Surrogate-model predictions

hexagonal BN, O_N-Ca_B complex by estimated DFT-HSE06 -> complex binding energy (positive means attraction) for Ca_B (q = -1) + O_N (q = 0) -> (Ca_B–O_N) (q = -1) 3.06 eV
α-quartz O2Si [P3221, no. 154], Fe_i-Ag_Si complex by estimated DFT-HSE06 -> complex binding energy (positive means attraction) for Ag_Si (q = 0) + Fe_i (q = +1) -> (Ag_Si–Fe_i) (q = +1) 3.63 eV